Machine-learning estimates, not calculations

{"compound": "Ca(100) [Fm-3m]/NiSb₂(010) [Pnnm] junction", "method": "estimated r²SCAN+rVV10", "separation work [J m-2]": 2.47}
{"compound": "SrPd₅(0001) [P6/mmm]/Sr₃V₂O₈(0001) [R-3m] junction", "method": "estimated r²SCAN+rVV10", "remark": "this method failed a lab check: work of separation", "separation work [J m-2]": 1.34}
{"compound": "Sc₅Ge₃(10-10) [P6₃/mcm]/NaErS₂(10-14) [R-3m] junction", "method": "estimated r²SCAN+rVV10", "remark": "this method failed a lab check: work of separation", "separation work [J m-2]": 1.39}
{"compound": "Cs₂S₃(010) [Cmc2₁]/SiO₂(110) [I-42d] junction", "method": "estimated r²SCAN+rVV10", "separation work [J m-2]": 0.64}